Rough figures, taken from calculations and perturbed at random

Calculations on La in place of one Hf atom next to a H interstitial in polar orthorhombic HfO2 with approximate HSE06 (remark: the host may rearrange around La_Hf–H_i(+2); the host may rearrange around La_Hf(+1)) yield an association energy for La_Hf(+1) + H_i(+1) → La_Hf–H_i(+2) of -0.75 eV. With approximate HSE06, we obtain for Y at a site normally held by Hf with N on the O sublattice as its nearest neighbour in hafnon (HfSiO4) a transition level for -1/-2 relative to the VBM of 2.8 eV. Calculations on interstitial H beside N substituting for O in rutile SnO2 with approximate HSE06 yield a E(+1/0) − E_VBM of 0.67 eV. Calculations on the La_Zr-H_i pair in monoclinic ZrO2 with approximate HSE06 (remark: the host may rearrange around La_Zr–H_i(+2); the host may rearrange around La_Zr(+1)) yield an energy released by the reaction La_Zr(+1) + H_i(+1) → La_Zr–H_i(+2) of 0.43 eV. With approximate HSE06, we obtain for Ge on Si's site next to a vacancy of Si in diamond cubic Si (Fd-3m) (remark: the host may rearrange around Ge_Si–v_Si(-2)) a ε(-1/-2) above the valence band maximum of 0.83 eV. Calculations on Fe occupying one Ga site adjacent to one Sc atom in place of a host Ga atom in wurtzite GaN (P63mc) with approximate HSE06 yield a E(+1/0) − E_VBM of 0.18 eV. With approximate HSE06, we obtain for the nearest-neighbour configuration of F substituting for O and S occupying one O site in α-quartz SiO2 (remark: the host may rearrange around F_O–S_O(+2)) a complex binding energy for total charge +2 of -0.18 eV. With approximate HSE06, we obtain for Al on Si's site next to interstitial C in 4H-SiC a E_B (neutral) of 2.7 eV.